{"formula": "(110) MgAl7Sb8 surface", "sg": "F-43m, cubic", "xc": "ML-r²SCAN", "surface formation energy [J/m²]": 0.61}
{"formula": "NdHf6N9", "sg": "Pmmn, orthorhombic", "xc": "ML-r²SCAN", "remark": "without LO-TO splitting", "highest Γ-point phonon frequency [cm-1]": 772}
{"formula": "SrMg2O4", "sg": "P2/c, monoclinic", "xc": "ML-r2SCAN+U and HSE06", "low-frequency dielectric constant": 10.2}
{"formula": "manganous sulfide", "sg": "P4/nmm, tetragonal", "case": "neutral S vacancy, μ_S at the S-rich limit", "xc": "ML-r2SCAN+rVV10", "energy of formation [eV]": 3.88}
{"formula": "dialuminum tritelluride", "sg": "Cc, monoclinic", "case": "Te-on-Al antisite defect", "xc": "ML-r2SCAN+rVV10 with HSE06 band edges", "remark": "further charges may be stable", "(0/-) CTL above the VBM [eV]": 0.65}
{"formula": "Al3Sc(111)/Al2SiO5(101) stack", "xc": "ML-r2SCAN+rVV10 with HSE06 band edges", "Φ_Bn [eV]": 2.38}
{"formula": "BiMnInO5", "sg": "Pbam, orthorhombic", "case": "interstitial In diffusion, ion charge: 2, path: the easiest", "xc": "ML-r2SCAN on a learned potential's paths", "E_m [eV]": 0.75}
{"formula": "(100) SrCaMgSbP surface", "sg": "Cmc2_1, orthorhombic", "case": "from the bulk band edges", "xc": "ML-r2SCAN+rVV10", "VBM depth below vacuum [eV]": 3.90}
{"formula": "In5As3Se3", "sg": "Pmm2, orthorhombic", "xc": "ML-HSE06 with spin-orbit coupling where it matters, averaged at 300 K, over all directions", "direction-averaged hole mass from HSE06 [m0]": 0.55}
{"formula": "(001) LiTiF6 surface", "sg": "P-1, triclinic", "case": "from the bulk band edges", "xc": "ML-r²SCAN", "VBM depth below vacuum [eV]": 9.95}
{"formula": "Ni4Cu5Sb", "sg": "R3", "case": "(01-12) surface", "xc": "ML-r²SCAN", "WF [eV]": 4.67}
{"formula": "BeTc on amorphous ZrO2", "xc": "ML-r²SCAN", "remark": "a learned potential made the glass", "unrelaxed W_ad [J/m²]": 3.10}
{"formula": "Ir4Zn3Bi", "sg": "Im-3m, cubic", "xc": "ML-r²SCAN", "modulus of elasticity in shear [GPa]": 78}
{"formula": "Cu3B7O13Br", "sg": "P21/m", "xc": "ML-r²SCAN", "predicted VBM–CBM gap [eV]": 1.06}
{"formula": "amorphous As13Si33Te54", "xc": "ML-r2SCAN with HSE06's shift", "remark": "a learned potential made the glass; this method failed a lab check", "predicted E_g (Tauc) [eV]": 1.11}
{"formula": "In-doped Cu at 900 K", "xc": "ML-r²SCAN", "grain boundary segregation free energy [eV]": -0.54}